1. melt-quenched amorphous CoZr (atomic ratio Co:Zr = 71:29): ML-r2SCAN meta-GGA (remark: a learned potential made the glass) formation energy -0.1 eV/atom
2. amorphous Ge33Si38Se29: ML-r2SCAN+rVV10 (remark: a learned potential made the glass) formation energy 0.0 eV/atom
3. glassy CoMoTe (atomic ratio Co:Mo:Te = 37:7:56, 2.938 g/cc): ML-r2SCAN+rVV10 (remark: a learned potential made the glass) formation energy 0.1 eV/atom
4. glassy Al₁₂Zr₁₁Ti₉.₉Si₂.₅O₆₄.₇: ML-r2SCAN+rVV10 (remark: a learned potential made the glass) formation energy -3.4 eV/atom
5. glassy W₁₉.₆Ta₆.₂O₇₄.₂: ML-r2SCAN+rVV10 (remark: a learned potential made the glass) formation energy -2.4 eV/atom
6. amorphous K52W31Sb17 oxide: ML-r2SCAN+rVV10 (remark: a learned potential made the glass) formation energy -2.2 eV/atom
7. glassy Ta₁₈Zn₁₀Zr₃Nb₂.₃O₆₆.₇: ML-r2SCAN+rVV10 (remark: a learned potential made the glass) formation energy -2.8 eV/atom
8. melt-quenched amorphous CoFeLaP (atomic ratio Co:Fe:La:P = 54:13:11:22): ML-r2SCAN meta-GGA (remark: a learned potential made the glass) formation energy -0.3 eV/atom
9. amorphous Si92Ti8 oxynitride with 5% N: ML-r2SCAN+rVV10 (remark: a learned potential made the glass) formation energy -2.9 eV/atom
10. glassy Mg₃₄Zn₁₆O₅₀: ML-r2SCAN+rVV10 (remark: a learned potential made the glass) formation energy -2.4 eV/atom
11. glassy In₁₇.₁Ta₁₆.₄O₆₆.₆: ML-r2SCAN+rVV10 (remark: a learned potential made the glass) formation energy -2.5 eV/atom
12. glassy Sn₂₈.₂Al₆.₂O₆₅.₆: ML-r2SCAN+rVV10 (remark: a learned potential made the glass) formation energy -2.0 eV/atom
13. glassy GeSbS (atomic ratio Ge:Sb:S = 48:26:26): ML-r2SCAN+rVV10 (remark: a learned potential made the glass) formation energy 0.0 eV/atom
14. glassy Zn₂₇.₆In₈.₅Sn₄.₉Ga₃.₆O₅₅.₅: ML-r2SCAN+rVV10 (remark: a learned potential made the glass) formation energy -1.7 eV/atom
15. melt-quenched amorphous AgSi (atomic ratio Ag:Si = 69:31): ML-r2SCAN+rVV10 (remark: a learned potential made the glass) formation energy 0.2 eV/atom
16. glassy In₂₆Zn₁₀.₇Sn₃.₃Hf₁.₂O₅₈.₈: ML-r2SCAN+rVV10 (remark: a learned potential made the glass) formation energy -1.8 eV/atom